| formula | theory | electron barrier [eV] |
|---|---|---|
| Cr(110) on SrO-ended SrTiO3(001) (cubic perovskite structure) | ML-r2SCAN+rVV10 with HSE06 band edges | 0.27 |
| ZnTiO3(10−14) covered by Ca(001) | ML-r2SCAN+rVV10 with HSE06 band edges | 0.71 |
| rutile-structured GeO2(100) covered by CuZn(110) | ML-r2SCAN+rVV10 with HSE06 band edges | -0.16 |
| InTaO4(010) covered by Al(111) | ML-r2SCAN+rVV10 with HSE06 band edges | 1.09 |